Machine-learning estimates, not calculations

Compound  Functional  Remark  Result
Ag<sub>2</sub>F (10-10) grown on HgCdTe<sub>2</sub> (001) [zincblende (100)]  surrogate r2SCAN+rVV10  this method failed a lab check: work of separation  work of separation per unit area 0.7 J/m²
NiAl(110) on MgWO4(010) (wolframite structure)  surrogate r2SCAN+rVV10  this method failed a lab check: a work of adhesion's change between two substrates  interface separation energy 0.7 J/m²
Zr<sub>2</sub>Se (010) grown on InSe (0001) (P-6m2)  surrogate r2SCAN+rVV10  this method failed a lab check: work of separation  work of separation per unit area 1.7 J/m²
Pm-3m TmAu(110) on P63/mmc BaNiO3(10-10)  surrogate r2SCAN+rVV10  this method failed a lab check: work of separation  work of separation per unit area 3.1 J/m²
Pm-3m ScPd3(111) on Pm-3m PaIr3(110)  surrogate r2SCAN+rVV10  -  work of separation per unit area 3.9 J/m²
Ta<sub>2</sub>Te<sub>3</sub> (20-1) grown on Cr<sub>3</sub>C<sub>2</sub> (101)  surrogate r2SCAN+rVV10  -  work of separation per unit area 1 J/m²
HfGe<sub>2</sub> (021) grown on LaGa<sub>2</sub> (0001)  surrogate r2SCAN+rVV10  -  work of separation per unit area 2.5 J/m²
TiSi (001) grown on Li<sub>3</sub>N (10-10)  surrogate r2SCAN+rVV10  this method failed a lab check: work of separation  work of separation per unit area 1.8 J/m²
BeF<sub>2</sub> (10-11) grown on Li<sub>2</sub>AgSb (110)  surrogate r2SCAN+rVV10  -  work of separation per unit area 1.1 J/m²
ZrB<sub>12</sub> (111) grown on BaAgP (0001)  surrogate r2SCAN+rVV10  this method failed a lab check: work of separation  work of separation per unit area 1.3 J/m²
Ni<sub>2</sub>B (110) grown on InI (010)  surrogate r2SCAN+rVV10  this method failed a lab check: work of separation  work of separation per unit area 1.7 J/m²
Pd<sub>3</sub>Te<sub>2</sub> (021) grown on LaGa<sub>2</sub> (0001)  surrogate r2SCAN+rVV10  -  work of separation per unit area 2.7 J/m²
P63/mmc Hf3Al3C5(0001) on Pm-3m ThRh3(100)  surrogate r2SCAN+rVV10  -  work of separation per unit area 4.8 J/m²
WC (11-20) grown on AlF<sub>3</sub> (10-11)  surrogate r2SCAN+rVV10  this method failed a lab check: work of separation  work of separation per unit area 1.1 J/m²
monoclinic BiVO<sub>4</sub> (010) grown on polar orthorhombic ZrO<sub>2</sub> (100)  surrogate r2SCAN+rVV10  -  work of separation per unit area 2.2 J/m²
CrB<sub>4</sub> (101) grown on t-HfO<sub>2</sub> (001)  surrogate r2SCAN+rVV10  this method failed a lab check: work of separation  work of separation per unit area 1.3 J/m²